Surrogate-model predictions

We ran surrogate r2SCAN+rVV10 on the thulium(10-10)/OsAs2(010) interface (remark: this method failed a lab check: work of separation) and found that its work of separation is 3.55 J/m².

We ran surrogate r2SCAN+rVV10 on the CaTi2O4(010)/YZn(100) interface and found that its work of separation is 2.45 J/m².

We ran surrogate r2SCAN+rVV10 on Pm-3m Ni3Ge(111) on P42/mnm MoO2(101) and found that its work of separation is 1.96 J/m².

When the titanium aluminide (001)/YPd3(100) interface is calculated with surrogate r2SCAN+rVV10, the work of separation is 5.39 J/m².

We ran surrogate r2SCAN+rVV10 on the ruthenium aluminide (100)/Hf2Ge(211) interface and found that its work of separation is 5.4 J/m².

When the Nb5N6(10-10)/gold(111) interface is calculated with surrogate r2SCAN+rVV10, the work of separation is 2.71 J/m².

When the PrHg(100)/indium phosphide (110) interface is calculated with surrogate r2SCAN+rVV10 (remark: this method failed a lab check: work of separation), the work of separation is 2.09 J/m².

We ran surrogate r2SCAN+rVV10 on the Co2MnAl(100)/palladium diselenide (001) interface (remark: this method failed a lab check: work of separation) and found that its work of separation is 2.22 J/m².

We ran surrogate r2SCAN+rVV10 on P42/mnm GeO2(110) on Pm-3m BaSnO3(110) and found that its work of separation is 1.04 J/m².

When the potassium hydride (110)/germanium selenide (001) interface is calculated with surrogate r2SCAN+rVV10, the work of separation is 0.82 J/m².

When the MgAu(100)/ferroelectric orthorhombic zirconia(100) interface is calculated with surrogate r2SCAN+rVV10 (remark: this method failed a lab check: work of separation), the work of separation is 1.48 J/m².

When the nickel(111)/bismuth oxychloride (001) interface is calculated with surrogate r2SCAN+rVV10 (remark: this method failed a lab check: a work of adhesion's change between two substrates), the work of separation is 0.52 J/m².

When the niobium-tin(100)/copper dialuminide (211) interface is calculated with surrogate r2SCAN+rVV10, the work of separation is 3.49 J/m².

We ran surrogate r2SCAN+rVV10 on P63/mmc PdTe(10-10) on P4/nmm NaMgAs(101) (remark: this method failed a lab check: work of separation) and found that its work of separation is 0.65 J/m².

When the LaZn(110)/NbIr3(100) interface is calculated with surrogate r2SCAN+rVV10, the work of separation is 4.19 J/m².

We ran surrogate r2SCAN+rVV10 on the zinc(0001)/lanthanum gallate (120) interface (remark: this method failed a lab check: a work of adhesion's change between two substrates) and found that its work of separation is 0.75 J/m².

When the LiPb(10-11)/erbium(10-11) interface is calculated with surrogate r2SCAN+rVV10, the work of separation is 2.11 J/m².

We ran surrogate r2SCAN+rVV10 on the calcium(111)/beryllium oxide (10−10) interface (remark: this method failed a lab check: a work of adhesion's change between two substrates) and found that its work of separation is 0.49 J/m².

When the tetragonal molybdenum dioxide (100)/potassium oxide (110) interface is calculated with surrogate r2SCAN+rVV10 (remark: this method failed a lab check: work of separation), the work of separation is 1.13 J/m².

We ran surrogate r2SCAN+rVV10 on the dimolybdenum boride (211)/hafnium disulfide (0001) interface (remark: this method failed a lab check: work of separation) and found that its work of separation is 1.23 J/m².

We ran surrogate r2SCAN+rVV10 on the Pd3S(001)/LuIr2(110) interface and found that its work of separation is 3.91 J/m².

When the Zr5Si3(10-10)/gallium phosphide (110) interface is calculated with surrogate r2SCAN+rVV10 (remark: this method failed a lab check: work of separation), the work of separation is 2.64 J/m².

We ran surrogate r2SCAN+rVV10 on the KErTe2(0001)/strontium nitride bromide (0001) interface and found that its work of separation is 0.19 J/m².

We ran surrogate r2SCAN+rVV10 on the platinum(111)/KTbS2(0001) interface (remark: this method failed a lab check: work of separation) and found that its work of separation is 0.51 J/m².

We ran surrogate r2SCAN+rVV10 on the cesium hydride (110)/ScPdSb(110) interface and found that its work of separation is 1.28 J/m².

When the aluminum carbide (0001)/gallium antimonide (111)A interface is calculated with surrogate r2SCAN+rVV10, the work of separation is 0.5 J/m².

When the titanium(10-11)/TmAu(110) interface is calculated with surrogate r2SCAN+rVV10, the work of separation is 3.05 J/m².

When the palladium silicide (0001)/TiW(110) [bcc (110)] interface is calculated with surrogate r2SCAN+rVV10, the work of separation is 3.97 J/m².

We ran surrogate r2SCAN+rVV10 on the LiGa(111)/gallium(II) sulfide (0001) interface (remark: this method failed a lab check: work of separation) and found that its work of separation is 0.43 J/m².

When the zirconium diboride (0001)/calcium tungstate (001) interface is calculated with surrogate r2SCAN+rVV10 (remark: this method failed a lab check: work of separation), the work of separation is 1.98 J/m².

We ran surrogate r2SCAN+rVV10 on I4/mmm TaNi2(001) on F-43m GaAs(100) (remark: this method failed a lab check: work of separation) and found that its work of separation is 2.96 J/m².

We ran surrogate r2SCAN+rVV10 on Re(0001) on C-ended Ti3AlC(111) (antiperovskite structure) (remark: this method has passed no lab check, and failed one on pairs that react) and found that its work of separation is 5.55 J/m².